# A fitted model's guesses (not first-principles results)

[ML-r²SCAN with HSE06 band edges] H-terminated diamond (100) covered by PdCu (remark: this method failed a lab check): Φ_Bn = 4.87 eV